ML estimates for real and hypothetical materials (not simulated directly).

Crystal; Symmetry; System; Method; Ionization potential [eV]
CuBe2(AsO4)2; P-1; (11-1) surface, from the bulk band edges; ML-r2SCAN meta-GGA; 7.75
BaCa2MgSi2O8(10-10) surface; P-3, trigonal; from the bulk band edges; ML-r2SCAN meta-GGA; 4.95
BiInTeO6; P321; (10-11) surface, from the bulk band edges; ML-HSE06 hybrid DFT; 6.84
indium niobate (InNbO4); Cmcm, orthorhombic; (0 1 0) surface plane, from the bulk band edges; ML-r2SCAN meta-GGA; 8.98